ML-r²SCAN+rVV10 gives Au2(O2)F6 in P21 a predicted band gap of 0.97 eV.

ML-r²SCAN+rVV10 gives Al₄GeSb₂Te in I4̄2m (remark: without LO-TO splitting) a highest Γ-point phonon frequency of 372 cm^-1.

ML-r2SCAN predicts that Be₂Hf₇O₁₆ in Fm3̄m has a predicted band gap of 3.75 eV.

ML-r2SCAN predicts that Sr3Zr5TaRh8 in Pm has a formation energy from the elements of -0.65 eV per atom.

ML-r²SCAN with HSE06 band edges gives Se vacancy in Mg2Ti3Se8 in P213 (in the growth that favours it most) (remark: further charges may be stable) a formation energy (E_F = E_g/2) of 0.61 eV.

ML-HSE06 + SOC predicts that Si0.71875Ge0.28125/Ge0.875Sn0.125 on Sn(001) (remark: this method failed a lab check) has a valence band offset ΔE_v (positive if lower in Ge₀.₈₇₅Sn₀.₁₂₅) of -0.31 eV.

ML-r2SCAN predicts that ScCu₂Ga on top of InAs(100) has a specific interfacial energy of -0.11 J/m^2.

ML-r²SCAN+rVV10 gives Fm-3m Ir(110) on Pnnm Zr2Se(100) (remark: this method failed a lab check) a separation work of 4.11 J/m^2.

ML-r2SCAN gives amorphous lanthanum hafnium zirconium oxynitride (La₀.₃₉Hf₀.₃₃Zr₀.₂₈O₁.₃₅₈N₀.₂₉₈) (remark: a learned potential made the glass) a static relative permittivity of 24.1.

ML-r²SCAN with HSE06 band edges predicts that lithium in an interstitial position (Liᵢ) in Ca₂O₈Se₃ in P1̄ (remark: further charges may be stable) has an ε(+1/0) − E_v of 3.03 eV.

ML-r2SCAN predicts that O₆SnTeZn in P312 has a r2SCAN-calculated ε_inf of 4.02.

ML-r²SCAN+rVV10 with HSE06 band edges predicts that monolayer BiOCl on Ta(110) (remark: this method failed a lab check) has an n-type barrier height of -0.45 eV.

ML-r2SCAN gives amorphous As83Mg9Ti8 oxide (remark: a learned potential made the glass) a predicted band gap including tail states of 3.11 eV.

ML-r²SCAN+rVV10 with HSE06 band edges predicts that Cd(0001)/SrF₂(111) has an n-type barrier height of 3.25 eV.

ML-r²SCAN+rVV10 predicts that Au₃CsTe₂ in P3̄m1 (remark: without LO-TO splitting) has a highest Γ-point phonon frequency of 200 cm^-1.

ML-r²SCAN+rVV10 with HSE06 band edges gives a film of I4̄2d CuAlSe₂(103) on I4/mmm Ca₂ZnN₂(001) a valence band offset ΔE_v (positive if lower in Ca₂ZnN₂) of -1.15 eV.

ML-r2SCAN predicts that V3Pd on β-Ga2O3(010) has a specific interfacial energy of 0.56 J/m^2.

ML-RPBE gives the (101̄0) surface plane of Ag₂Ga₃Gd in P6/mmm a ΔE_H (RPBE) of -0.10 eV.

ML-r²SCAN with HSE06 band edges predicts that a substitutional antimony impurity at the germanium site (SbGe) in AsGePZn in I2₁2₁2₁ (remark: further charges may be stable) has an ε(0/−1) − E_v of 1.50 eV.

ML-r²SCAN+rVV10 gives Ru(0001)/Mo₂B(101) (remark: this method failed a lab check) an ideal work of separation (W_sep) of 5.21 J/m^2.

ML-r²SCAN+U predicts that Cu2B2WO8 in P21/c has a predicted band gap of 2.05 eV.

ML-r2SCAN predicts that MgCrRh6 in P4/mmm has a ħω_p of 4.55 eV.

ML-HSE06 + SOC gives the Zn₀.₆₂₅Mg₀.₃₇₅S₀.₉₃₇₅Te₀.₀₆₂₅/GaAs heterojunction, pseudomorphic on GaAs₀.₇₅P₀.₂₅(110) (remark: this method failed a lab check) a valence band offset ΔE_v (positive if lower in GaAs) of -1.51 eV.

an ML model of a dielectric-dependent hybrid + SOC predicts that the β-Al₀.₂₅In₀.₅Ga₁.₂₅O₃/β-Lu₀.₇₅In₀.₂₅YO₃ heterojunction, pseudomorphic on β-Al₀.₇₅In₀.₅Ga₀.₇₅O₃(2̄01) (remark: this method failed a lab check) has a conduction band offset ΔE_c (positive if lower in β-Al₀.₂₅In₀.₅Ga₁.₂₅O₃) of 1.71 eV.